Compound  Symmetry  Case  Functional  Remark  Result
NiSeO₄  P6̄m2  -  ML-r2SCAN+U and HSE06  -  electronic permittivity 3.33
BaZn₃Sn₃  R3̄m  Ba–Zn exchange defect, charge: 0  ML-r2SCAN meta-GGA  -  energy to exchange two nearby atoms 2.49 eV
amorphous W89Y11  -  -  ML-r2SCAN meta-GGA  a learned potential made the glass  formation energy 0.48 eV/atom
Hf₁₅TiRu₈RePt₇ (201) surface  Cm  -  ML-r2SCAN meta-GGA  -  surface energy 2.25 J/m2
SrCrO(BO3)  Pnma  -  ML-r2SCAN+U  -  energy of formation -2.85 eV/atom
CuBeTeI (112̄0) surface  P3m1  -  ML-r2SCAN+rVV10  -  ionization energy 5.13 eV
BaGd2Se4  Cm  temperature: 300  ML-r2SCAN meta-GGA  -  mean lattice thermal conductivity with one isotope of each element at 300 K by the Boltzmann equation in r2SCAN 1.66 W/(m K)
ThV53  Pm-3m  (221) surface  ML-r2SCAN meta-GGA  -  surface energy 2.48 J/m2
monolayer PtSe2 on TiTe2  -  -  ML-r2SCAN+rVV10  -  unrelaxed work of separation 0.28 J/m²
LiSrIn4  Immm  (010) surface  ML-r2SCAN+rVV10  -  work function 3.72 eV
Th2Cu2Tl  Cmmm  (201) surface  ML-r2SCAN meta-GGA  -  work function 3.40 eV
Ag2Pd2O7  Fd-3m  -  ML-r2SCAN meta-GGA  -  energy of formation -0.25 eV/atom
a-La₀.₈Ti₀.₂O₁.₁₆N₀.₂₉ deposited on GaN  -  -  ML-r2SCAN with hybrid band edges  a learned potential made the glass; this method failed a lab check  electron barrier 1.28 eV
CuBa₂(AsO₄)₂  P1̄  -  ML-r2SCAN meta-GGA  without LO-TO splitting  top optical phonon 880 cm-1
Li₃La₅Y₃Ta₇O₃₁  I2₁2₁2₁  -  ML-HSE06 hybrid DFT  -  estimated band gap 5.26 eV
SrPbBi₄NiTiSi₁₂O₃₆  P312  -  ML-r2SCAN meta-GGA  -  estimated band gap 1.62 eV
HfNb2Si  Cmcm  -  ML-r2SCAN meta-GGA  -  plasma frequency 3.59 eV
Mo₅Si₃(100) (I4/mcm)/CsPbCl₃(110) (Pm3̄m) stack  -  -  ML-r2SCAN+rVV10 with HSE06 band edges  this method failed a lab check  electron barrier 0.67 eV
GaTa₃N₆  P2₁/m  -  ML-r2SCAN meta-GGA  -  mean lattice thermal conductivity with one isotope of each element at 300 K by the Boltzmann equation in r2SCAN 3.22 W/(m K)
NbMn2  Fd-3m  -  ML-r2SCAN meta-GGA  -  bulk modulus 109 GPa
YCo₂AsSi  Cmcm  -  ML-r2SCAN meta-GGA  -  bulk modulus 148 GPa
Li₃SbS₄ (110) surface  Pmn2₁  from the bulk band edges  ML-r2SCAN meta-GGA  -  ionization energy 6.45 eV
GaVO₄  C2/m  Ga–V exchange defect, charge: 0  ML-r2SCAN meta-GGA  -  energy to exchange two nearby atoms 1.38 eV
PbSnTe₂  R3m  thallium-on-lead substitution, in the growth regime where the defect forms most readily  ML-r2SCAN+rVV10 with HSE06 band edges  further charges may be stable  formation energy with Fermi level in mid gap -0.31 eV
Mn₂Ni₂SbAs  F4̄3m  neutral nickel-site vacancy, Ni-rich conditions  ML-r2SCAN meta-GGA  -  defect formation energy 0.70 eV
LiCrF₆  R3̄  -  ML-r2SCAN+U  -  energy of formation -2.58 eV/atom
rutile-type ZnF₂(110) covered by Mg(0001)  -  -  ML-r2SCAN+rVV10  this method failed a lab check  work of separation 1.10 J/m²
a-As₂₀Ge₁₂Si₁₅Te₅₃  -  -  ML-r2SCAN+D3  a learned potential made the glass  formation energy 0.07 eV/atom
Ni(001) on La-ended La2SiO5(010) (X1 oxyorthosilicate structure)  -  -  ML-r2SCAN+rVV10 with HSE06 band edges  -  electron barrier 2.45 eV
CsLiMn₂Si₄O₁₂  C2/m  -  ML-r2SCAN+U  -  mean electron mass 12.1 m_e
a-As₂₄Ge₃₉Sb₂₃Se₁₄  -  -  ML-r2SCAN meta-GGA  a learned potential made the glass  static dielectric constant 26.6
Au in Cu at 500 K  -  -  ML-r2SCAN meta-GGA  -  free energy of segregation to grain boundaries -0.33 eV